Machine-learning estimates for materials that may not exist:

| Compound | Space group | Theory | Phonon free energy at 298 K [meV atom⁻¹] |
|---|---|---|---|
| LaDy₂Ni₅Ge₄Ir₂ | P3m1 | ML-DFT (r2SCAN) | -29 |